# Output of a DFT surrogate for possibly hypothetical materials (not first-principles results)

Compound	Method	Specific interfacial energy [J/m^2]
Zr₃Ga₂ on GaSb(001)	ML-r²SCAN	0.25
ZrB12 on InAlP2(110)	ML-r²SCAN	1.50
Os on AlN(0001̄)	ML-r²SCAN	3.48
Mo₃Ga on GaAs(001)	ML-r²SCAN	1.48
FeGe on ZnO(0001)	ML-r²SCAN	1.58
ZrBi on c-BN(001)	ML-r²SCAN	3.14
CoGa3 on ZnS(001)	ML-r²SCAN	0.80
TiGa3 on Ga2AsP(001)	ML-r²SCAN	0.96